Surrogate-model predictions

tetragonal Hf2Ge(211) on bcc W(110)
functional: ML-predicted r2SCAN+rVV10
work of separation: 4.86 J/m²

cubic LiZn(111) on D022 NbGa3(112)
functional: ML-predicted r2SCAN+rVV10
work of separation: 1.76 J/m²

hexagonal NbAu2(10-10) on TiSi2-type RuAl2(001)
functional: ML-predicted r2SCAN+rVV10
remark: this method failed a lab check: work of separation
work of separation: 3.78 J/m²

cubic BaTe(100) on tetragonal ZnGa2Se4(001)
functional: ML-predicted r2SCAN+rVV10
work of separation: 0.79 J/m²

β′-TaRu(110) on orthorhombic PdGe(111)
functional: ML-predicted r2SCAN+rVV10
work of separation: 3.48 J/m²

hexagonal WC(11-20) on D022 NbGa3(101)
functional: ML-predicted r2SCAN+rVV10
work of separation: 3.7 J/m²

Im-3m Ta(100) on P63/mmc Zn(0001)
functional: ML-predicted r2SCAN+rVV10
work of separation: 3.2 J/m²

cubic La(111) on orthorhombic Al2TiO5(011)
functional: ML-predicted r2SCAN+rVV10
remark: this method failed a lab check: work of separation
work of separation: 1.36 J/m²

orthorhombic ZrPtGe(001) on cubic RbCl(100)
functional: ML-predicted r2SCAN+rVV10
remark: this method failed a lab check: work of separation
work of separation: 0.5 J/m²

hexagonal NbN(10-10) on rhombohedral Bi2Te3(0001)
functional: ML-predicted r2SCAN+rVV10
remark: this method failed a lab check: work of separation
work of separation: 0.34 J/m²

Pnma PtGe(001) on Pnma La2TiO5(100)
functional: ML-predicted r2SCAN+rVV10
remark: this method failed a lab check: work of separation
work of separation: 1.33 J/m²

cubic LaZn(110) on tetragonal PrOCl(001)
functional: ML-predicted r2SCAN+rVV10
remark: this method failed a lab check: work of separation
work of separation: 0.53 J/m²

hexagonal AlB2(10-11) on rhombohedral ZnTiO3(0001)
functional: ML-predicted r2SCAN+rVV10
remark: this method failed a lab check: work of separation
work of separation: 1.31 J/m²

hcp Lu(0001) on cubic CsAu(110)
functional: ML-predicted r2SCAN+rVV10
remark: this method failed a lab check: work of separation
work of separation: 1.53 J/m²

kesterite Cu2ZnSnS4(100) on anti-PbCl2-type Cs2S(100)
functional: ML-predicted r2SCAN+rVV10
work of separation: 0.58 J/m²

rhombohedral Ba2PCl(0001) on tetragonal La2O2Te(103)
functional: ML-predicted r2SCAN+rVV10
work of separation: 0.41 J/m²

tetragonal TaAs(101) on cubic Ti2C(110)
functional: ML-predicted r2SCAN+rVV10
work of separation: 3.51 J/m²

cubic Sc3InN(110) on orthorhombic Ru5Si3(010)
functional: ML-predicted r2SCAN+rVV10
work of separation: 3.64 J/m²

cubic LaMg2(100) on bcc Nb(100)
functional: ML-predicted r2SCAN+rVV10
work of separation: 2.47 J/m²

trirutile MgTa2O6(101) on TiO2(110) (P42/mnm)
functional: ML-predicted r2SCAN+rVV10
work of separation: 0.4 J/m²

Pm-3m RuAl(100) on Fd-3m Ti2C(111)
functional: ML-predicted r2SCAN+rVV10
work of separation: 6.03 J/m²

NiAl(110) on SrVO3(110) (cubic perovskite structure)
functional: ML-predicted r2SCAN+rVV10
remark: this method has passed no lab check, and failed one on pairs that react
work of separation: 1.05 J/m²

orthorhombic PbO(100) on trigonal CaMg2Bi2(0001)
functional: ML-predicted r2SCAN+rVV10
work of separation: 0.37 J/m²

orthorhombic LaYO3(100) on cubic CoCr2O4(110)
functional: ML-predicted r2SCAN+rVV10
work of separation: 2.82 J/m²

orthorhombic SiSe2(010) on orthorhombic LaYO3(100)
functional: ML-predicted r2SCAN+rVV10
work of separation: 0.4 J/m²

orthorhombic YGe3(010) on tetragonal Cu2CdSnS4(001)
functional: ML-predicted r2SCAN+rVV10
remark: this method failed a lab check: work of separation
work of separation: 2.23 J/m²

D03 Fe3Si(110) on tetragonal Cu2ZnGeSe4(101)
functional: ML-predicted r2SCAN+rVV10
remark: this method failed a lab check: work of separation
work of separation: 2.09 J/m²

cubic V3Sn(110) on cubic BaSnO3(100)
functional: ML-predicted r2SCAN+rVV10
remark: this method failed a lab check: work of separation
work of separation: 3.98 J/m²

trigonal Ni2In3(01-11) on trigonal CaCd2As2(0001)
functional: ML-predicted r2SCAN+rVV10
remark: this method failed a lab check: work of separation
work of separation: 1.08 J/m²

MoSi2-type TaNi2(001) on tetragonal Mo2B(001)
functional: ML-predicted r2SCAN+rVV10
work of separation: 4.87 J/m²

cubic ZrO2(111) on ilmenite-type CaSnO3(0001)
functional: ML-predicted r2SCAN+rVV10
work of separation: 0.6 J/m²

tetragonal PdHg(101) on bcc Mo(100)
functional: ML-predicted r2SCAN+rVV10
work of separation: 3.23 J/m²